| Compound | Symmetry | Method | Conduction spin splitting [meV] |
|---|---|---|---|
| Ca3Al8IrO16 | Cm | ML-r2SCAN+SOC | 0.7 |
| CsPuAgS3 | Cmcm | ML-r2SCAN+SOC | 0.0 |
| RbGeBr3 | Pm-3m | ML-r2SCAN+SOC | 0.0 |
| Sr3OTe2 | Pnma, #62 | ML-r2SCAN+SOC | 0.0 |
| C20H15AsO3 | P-1, #2 | ML-r2SCAN+SOC | 0.0 |
| SrAcTcN4 | P21/m, #11 | ML-r2SCAN+SOC | 0.0 |
| Ba3CaNb2N6 | P-3m1, #164 | ML-r2SCAN+SOC | 0.0 |
| Fr2Ca2BiSb | P4mm, #99 | ML-r2SCAN+SOC | 0.0 |
| TmNbNi2Sn2 | R3m | ML-r2SCAN+SOC | 2.8 |
| La2ZnNiS5 | Cmc21 | ML-r2SCAN+SOC | 0.2 |
| Li4Zn2GaHS6 | Cm | ML-r2SCAN+SOC | 0.0 |
| KHoP2S7 | C2 | ML-r2SCAN+SOC | 1.2 |